Estimates for ideal, clean interfaces

hexagonal Ru(10-10) deposited on body-centered cubic Ta(100) / surrogate r2SCAN+rVV10 / work per unit area to separate the interface into two free surfaces: 5.43 J/m2
tetragonal ZrSiS(001) deposited on 3C-Ag(111) / surrogate r2SCAN+rVV10 / work per unit area to separate the interface into two free surfaces: 0.91 J/m2
trigonal TiTe2(0001) deposited on rhombohedral ZnPdF6(0001) / surrogate r2SCAN+rVV10 (remark: this method failed a lab check: work of separation) / work per unit area to separate the interface into two free surfaces: 0.54 J/m2
orthorhombic Bi2SiO5(100) deposited on tetragonal Ba3SiO5(110) / surrogate r2SCAN+rVV10 / work per unit area to separate the interface into two free surfaces: 1.78 J/m2